# Output of a DFT surrogate for known or invented materials (not simulated directly)

BaSnO3/Ba0.5Pb0.5SnO3 interface on a (001) SrHfO3 substrate by an ML model of a dielectric-dependent hybrid + SOC (remark: this method failed a lab check) => conduction band discontinuity ΔEc (positive if higher in Ba0.5Pb0.5SnO3) 0.2 eV
La0.5Bi0.5ScO3/Sr0.5Pb0.5TiO3 interface on a (001) KTaO3 substrate by an ML model of a dielectric-dependent hybrid + SOC (remark: this method failed a lab check) => conduction band discontinuity ΔEc (positive if higher in Sr0.5Pb0.5TiO3) -1.2 eV
Ba0.5Sr0.5TiO3/KTa0.5Sb0.5O3 interface on a (001) PbHfO3 substrate by an ML model of a dielectric-dependent hybrid + SOC (remark: this method failed a lab check) => conduction band discontinuity ΔEc (positive if higher in KTa0.5Sb0.5O3) 0.7 eV
PbHf0.5Sn0.5O3/SrZr0.5Hf0.5O3 interface on a (001) La0.5Bi0.5InO3 substrate by an ML model of a dielectric-dependent hybrid + SOC (remark: this method failed a lab check) => conduction band discontinuity ΔEc (positive if higher in SrZr0.5Hf0.5O3) 1.6 eV